Task: estimate the ML-r2SCAN+rVV10 result for Cmcm YSi (111)/Pnma Co2Si (100).
Answer: contact potential -0.44 eV

Task: estimate the ML-r2SCAN+rVV10 result for Pnma SrNbO3(010) on P63/mmc Mg(0001).
Answer: contact potential -1.75 eV

Task: estimate the ML-r2SCAN+rVV10 result for Pm-3m MgAu (110)/P63/mmc WB2 (0001).
Answer: contact potential -0.77 eV

Task: estimate the ML-r2SCAN+rVV10 result for Im-3m Cs (110)/Fm-3m NdMg3 (110).
Answer: contact potential -1.58 eV

Q: What does ML-r2SCAN+rVV10 give for Pm-3m Pd3Sn(100) on P4/nmm TaMoN(001)?
A: The contact potential is 2.34 eV.

Q: What does ML-r2SCAN+rVV10 give for Pm-3m Ti3AlC (111)/P-3m1 HfTe2 (0001), lattice match 2?
A: The contact potential is -0.15 eV.

Task: estimate the ML-r2SCAN+rVV10 result for P4/mbm Ta3B2(100) on R-3m As(0001).
Answer: contact potential -0.53 eV

Q: What does ML-r2SCAN+rVV10 give for P6/mmm ThIr5 (10-10)/Pnma Ni2Ge (100)?
A: The contact potential is 0.36 eV.

Q: What does ML-r2SCAN+rVV10 give for Fm-3m DyH2 (111)/C2/m NbTe2 (20-1)?
A: The contact potential is -2.13 eV.

Task: estimate the ML-r2SCAN+rVV10 result for I4/mmm In (001)/Fddd TiSi2 (111).
Answer: contact potential -0.54 eV

Task: estimate the ML-r2SCAN+rVV10 result for P63/mmc Zn (0001)/R-3m PtCoO2 (0001), lattice match 2.
Answer: contact potential -0.96 eV

Task: estimate the ML-r2SCAN+rVV10 result for P63/mmc Pt2B (0001)/Pm-3m NbO (100), lattice match 2.
Answer: contact potential 2.13 eV